Approximate values from a learned model for possibly hypothetical materials (not simulated directly).

## orthorhombic yttrium vanadium oxide (YVO4) (Cmcm, No. 63), magnesium incorporated on the yttrium sublattice
ML-DD-RSH-CAM results
remark: further charges may be stable
transition level above valence band (0/-1): 2.1 eV

## monoclinic GeSeS (P21/c, No. 14), fluorine incorporated on the selenium sublattice
ML-DD-RSH-CAM results
remark: further charges may be stable
transition level above valence band (0/-1): 1.8 eV

## orthorhombic BaCO3 (Pnma, No. 62), potassium incorporated on the barium sublattice
ML-r²SCAN with HSE06 band edges results
remark: further charges may be stable
transition level above valence band (0/-1): 1.5 eV

## Cu2InGaS4 (I-4), Sn on In's site
ML-DFT-HSE06 results
remark: further charges may be stable
transition level above valence band (0/-1): 1.6 eV

## tetragonal Y4Si2O7S3 (I41/amd, No. 141), manganese incorporated on the yttrium sublattice
ML-r²SCAN with HSE06 band edges results
remark: further charges may be stable
transition level above valence band (0/-1): 1.2 eV

## monoclinic MgHgSeS (C2/m, No. 12), magnesium vacancy
ML-DFT-HSE06 results
remark: further charges may be stable
transition level above valence band (0/-1): 0.9 eV

## monoclinic K2(SH)(SeH) (Pm, No. 6), hydrogen-on-sulfur antisite defect
ML-DD-RSH-CAM results
remark: further charges may be stable
transition level above valence band (0/-1): 3.8 eV

## orthorhombic cadmium titanium oxide (Cd2TiO4) (Pnma, No. 62), vanadium incorporated on the titanium sublattice
ML-r²SCAN with HSE06 band edges results
remark: further charges may be stable
transition level above valence band (0/-1): 3.7 eV